ML-r2SCAN gives a dilute solid solution of iron in fcc Cu a solution energy relative to the elemental solute of 0.73 eV.
ML-r2SCAN+rVV10 predicts that monoclinic Se3 Si1 (No. 7) (remark: without LO-TO splitting) has an ω$_{max}$(Γ) of 491 cm-1.
ML-r2SCAN+rVV10 predicts that rhombohedral Pt3 Se4 (No. 166) has a modulus of rigidity (G) of 35.6 GPa.
ML-r2SCAN+rVV10 predicts that the (210) facet of monoclinic Mo1 N5 Zr3 (No. 10) has a surface energy per unit area of 1.71 J m-2.
ML-r2SCAN and r2SCAN+rVV10 predicts that monoclinic Li$_{2}$C$_{5}$O$_{5}$·2H$_{2}$O (No. 15) has an ε$_{inf}$ of 2.89.
ML-HSE06 predicts that F substituting for S in tetragonal Ge1 S2 (No. 142) (remark: further charges may be stable) has an ε(-/0) − E$_{v}$ of 2.02 eV.
ML-r2SCAN gives the (20-1) surface of Pr2Rh2Cu (C2/c) a workfunction of 3.08 eV.
ML-r2SCAN+rVV10 with HSE06 band edges predicts that C substituting for Sb in hexagonal Ag1 Ba1 Sb1 (No. 194) (remark: further charges may be stable) has an ε(-/0) − E$_{v}$ of 0.01 eV.
ML-r2SCAN gives the (100) facet of orthorhombic Ca3 O7 W2 (No. 36) an E$_{ads}$(H) from r2SCAN of -0.16 eV.
ML-r2SCAN predicts that glassy Si–Se–S (38 at.% Si, 34 at.% Se and 28 at.% S) (remark: a learned potential made the glass) has a static relative permittivity of 5.67.
ML-r2SCAN+U and HSE06 gives tetragonal Ba2 Br1 Fe1 O3 (No. 129) a total (electronic + ionic) dielectric constant of 15.4.
ML-r2SCAN predicts that monoclinic Ag2 La3 Ni1 Tl2 (No. 11) has an average linear thermal expansion coefficient at 300 K of 15.4 ppm/K.
ML-r2SCAN+rVV10 gives Ga2SnSeS2 (R3m) a hole effective mass m$_{p}$* of 0.48 m_0.
ML-r2SCAN gives the (101) facet of tetragonal Cd4 Nd1 (No. 129) a workfunction of 3.75 eV.
ML-r2SCAN+rVV10 with HSE06 band edges predicts that ZnS(100) (Fm$\bar{3}$m) contacted by Nb(100) (Im$\bar{3}$m) (remark: this method failed a lab check) has an n-type SBH of 0.18 eV.